Pd9TeTi2 [P4/mmm, No. 123] | ML-DFT-r2SCAN | visible transmittance T_vis at a film thickness of 10 nm: 12.6 %
SrYAgS3 [P21/m] | ML-r²SCAN+rVV10 and r²SCAN | m* (hole polaron): 1.68 m₀
Ca2In5Ag7Au6 [I4/m] | ML-DFT-r2SCAN | interband imaginary permittivity ε″ at 1.5 eV: 24.5
GaIr2LaTi [P-1, No. 2] | ML-DFT-r2SCAN | B/G: 5.21
hafnium selenite [Pa-3, No. 205] | ML-r²SCAN+rVV10 | average volume per atom: 15.9 Å³ per atom
In2SeSi(001) [I-42d, No. 122] | ML-r²SCAN+rVV10 | isotropic part of the surface stress tensor (positive for tension): 0.25 N/m
dicalcium silicide [Pnma, No. 62], Sb_{Si} defect, defect formation energy minimized over growth conditions | ML-r²SCAN with HSE06 band edges (remark: further charges may be stable) | defect formation energy at the valence band maximum (q = +1): -0.19 eV
NaTa7W6Bi2 [P4/mmm] | ML-DFT-r2SCAN | density of states at the Fermi level: 0.588 per eV per atom